Surrogate-model predictions

With surrogate HSE06, we obtain for the 1NN complex of Li at an interstitial site with the As-on-Ga substitution in monoclinic Ga2O3 (remark: shallow levels aren't counted) a CBM-referenced depth of ε(+3/+1) of 1.7 eV.

Calculations on O at a site normally held by Si immediately neighbouring an extra Li atom between lattice sites in diamond cubic Si in Fd-3m with ML-estimated HSE06 (remark: shallow levels aren't counted) yield a ε(+1/0) above the valence band maximum of 0.65 eV.